These calculated values have been blurred a little, so none is exact

Q: What does approximate HSE06 give for the B_Si-V_N complex in β-Si3N4?
A: The transition level above valence band (+2/0) is 0.87 eV.

Q: What does approximate HSE06 give for the nearest-neighbour pair of Ta at a site normally held by Hf and Zr occupying one Hf site in HfO2 (Pca21)?
A: The ε(-1/-3) above the valence band maximum is 5.19 eV.

Q: What does approximate HSE06 give for a nearest-neighbor pair of substitutional beryllium on the carbon sublattice and beryllium on the carbon site in cubic diamond (C)?
A: The transition level above valence band (+1/0) is 0.44 eV.

Task: estimate the approximate HSE06 result for interstitial H adjacent to the H interstitial in 2H-AlN.
Answer: ε(+2/0) above the valence band maximum 2.69 eV